Q: What does ML-HSE06 + spin-orbit coupling give for InAs0.125P0.875/GaAs0.3125P0.6875 on GaAs(110) (remark: this method failed a lab check)?
A: The ΔEv (InAs0.125P0.875 relative to GaAs0.3125P0.6875) is 0.11 eV.